Calculated results with some random noise added

At the approximate HSE06 level, the La_Zr–N_O pair in baddeleyite (zirconium oxide) (remark: the host may rearrange around La_Zr–N_O(+6); La_Zr–N_O(+6) may not be converged; the host may rearrange around La_Zr(+1)) shows an association energy (La_Zr^• + N_O^••••• -> (La_Zr–N_O)^••••••, positive = bound) of 1.18 eV. At the approximate HSE06 level, the Be_Ga–Va_As pair in gallium(III) arsenide shows a charge-state transition level (+2/0) referenced to the VBM of 0.73 eV.